Output of a DFT surrogate for known or invented materials (not first-principles results):

formula, symmetry, case, functional, surface energy γ [J/m²]
Zn3Ta4O13, No. 2, (011) surface plane, ML-r2SCAN, 0.97
Zr3Rh4Bi, No. 12, (11-1) surface plane, ML-r2SCAN+rVV10, 1.66